Machine-learning estimates for possibly hypothetical materials

crystal; space group; functional; remark; result
non-crystalline Si27B8Sb10Te55; -; ML-r2SCAN with HSE06's shift; "a learned potential made the glass; this method failed a lab check"; predicted optical band gap (Tauc) 1.1 eV
SrFeSn4; Cmcm; ML-r2SCAN; -; modulus of elasticity in shear 23 GPa